| formula | theory | remark | electron injection barrier [eV] |
|---|---|---|---|
| Fm3̄m Au(111)/Fm3̄m K₂PtCl₆(100) contact | ML-r²SCAN+rVV10 with HSE06 band edges | this method failed a lab check | 0.91 |
| Fm-3m Ag(110) on R32 Ga7Te10(01-12) | ML-r²SCAN+rVV10 with HSE06 band edges | this method failed a lab check | 0.85 |
| Fm3̄m Cu(100)/Cmc2₁ K₂S₃(100) contact, lattice match 2 | ML-r²SCAN+rVV10 with HSE06 band edges | this method failed a lab check | 1.29 |
| P4/mmm CoPt(001)/P31c Si₃N₄(101̄0) contact | ML-r²SCAN+rVV10 with HSE06 band edges | this method failed a lab check | 4.11 |
| P6₃/mmc Ru(101̄0)/Pnma LaScO₃(100) contact | ML-r²SCAN+rVV10 with HSE06 band edges | this method failed a lab check | 2.45 |
| R3̄m PtTe(0001)/P4/nmm BiOCl(001) contact | ML-r²SCAN+rVV10 with HSE06 band edges | this method failed a lab check | 0.09 |
| Fm3̄m Ag(111)/I4/mmm BaO₂(001) contact | ML-r²SCAN+rVV10 with HSE06 band edges | this method failed a lab check | 2.05 |
| Cmcm TaB(010)/F4̄3m LuNiSb(110) contact | ML-r²SCAN+rVV10 with HSE06 band edges | this method failed a lab check | 0.25 |
| P4/mbm Hf₃Ge₂(111)/Cmc2₁ Bi₂SiO₅(110) contact | ML-r²SCAN+rVV10 with HSE06 band edges | this method failed a lab check | 0.73 |
| P6₃/mmc Ti₃Al(0001)/P4₂/mnm GeO₂(100) contact | ML-r²SCAN+rVV10 with HSE06 band edges | this method failed a lab check | -0.15 |
| Pnma Co₂Si(001)/Fd3̄m MgAl₂O₄(111) contact | ML-r²SCAN+rVV10 with HSE06 band edges | this method failed a lab check | 3.28 |
| Fm-3m HfC(100) on F-43m InSb(111)A | ML-r²SCAN+rVV10 with HSE06 band edges | this method failed a lab check | 0.12 |
| I41/amd Sn(100) on Fm-3m Li3Sb(110), fit 3 | ML-r²SCAN+rVV10 with HSE06 band edges | this method failed a lab check | 0.68 |
| Fm3̄m Pt(111)/I4̄2d CuAlSe₂(110) contact | ML-r²SCAN+rVV10 with HSE06 band edges | this method failed a lab check | 1.08 |
| Pbcn Mo₂C(101)/P6₃/mmc SrAgP(101̄0) contact | ML-r²SCAN+rVV10 with HSE06 band edges | this method failed a lab check | 0.84 |
| Pm3̄m ScPd₃(110)/F4̄3m AlSb(110) contact | ML-r²SCAN+rVV10 with HSE06 band edges | this method failed a lab check | 1.09 |